| formula | symmetry | case | method | swap energy ΔE_swap for two nearby atoms [eV] |
|---|---|---|---|---|
| hexagonal Al4Ba5 | P6_3/mcm, hexagonal | Al–Ba antisite pair, charge: 0 | ML-DFT (r2SCAN) | 1.74 |
| monoclinic BFe2Si2Y2 | C2/m, monoclinic | Fe–Y antisite pair, charge: 0 | ML-DFT (r2SCAN) | 5.06 |
| AgCo2S4 | Fd-3m | Ag and Co on each other's sites, charge: 0 | ML-DFT (r2SCAN) | 1.37 |
| CaAl2O4 | Pnma | Al and Ca on each other's sites, charge: 0 | ML-DFT (r2SCAN) | 3.75 |